Surrogate-model predictions for real and hypothetical materials (not calculations).

a cubic Sc2O3(110)/hexagonal Sr3GaN3(0001) heterostructure was studied in ML-r²SCAN+rVV10 with HSE06 band edges, where its valence band lineup (film measured from the substrate) equals -1.94 eV.
Within ML-r²SCAN+rVV10 with HSE06 band edges, a cubic MgAl2O4(110)/orthorhombic Sc2S3(001) heterostructure is found to have a valence band lineup (film measured from the substrate) of -2.37 eV.
Within ML-r²SCAN+rVV10 with HSE06 band edges, a tetragonal HfSiO4(110)/orthorhombic Au2O3(010) heterostructure is found to have a valence band lineup (film measured from the substrate) of -1.43 eV.
Within ML-r²SCAN+rVV10 with HSE06 band edges, a monoclinic LuNbO4(110)/tetragonal InGaSb2(001) [zincblende (100)] heterostructure is found to have a valence band lineup (film measured from the substrate) of -3.82 eV.
Within ML-r²SCAN+rVV10 with HSE06 band edges, P43212 ZnP2(001) on P-3m1 SnS2(0001) is found to have a valence band lineup (film measured from the substrate) of 1.37 eV.
Within ML-r²SCAN+rVV10 with HSE06 band edges, a cubic SrO(100)/cubic InP(110) heterostructure is found to have a valence band lineup (film measured from the substrate) of -1.39 eV.
an orthorhombic Ca2Ge(100)/cubic Ag2MoO4(110) heterostructure was studied in ML-r²SCAN+rVV10 with HSE06 band edges, where its valence band lineup (film measured from the substrate) equals 2.16 eV.
Within ML-r²SCAN+rVV10 with HSE06 band edges, Ia-3 Lu2O3(110) on Fd-3m Ge(110), fit 2 is found to have a valence band lineup (film measured from the substrate) of -3.54 eV.